Machine-learning estimates, not calculations

## monoclinic HfO2, Sc on Hf's site next to interstitial Mn
estimated HSE06 results
fixed-charge binding energy for Sc_Hf(-1) + Mn_i(-1) → Sc_Hf–Mn_i(-2): 0 eV

## 4H-SiC, beryllium in place of one silicon atom paired with nickel on the carbon site
estimated HSE06 results
binding energy (positive if they attract) (Fermi level at the valence band's top): 3.5 eV